ML estimates for materials that may not exist (not simulated directly):

AuFeNb2Mg2Ca2O12 [No. 15] by ML-r²SCAN+U -> elastic modulus c13 96 GPa
AcCaTeSb [No. 38] by ML-r²SCAN+rVV10 and r²SCAN -> maximum shear piezoelectric coefficient d 7.0 pC/N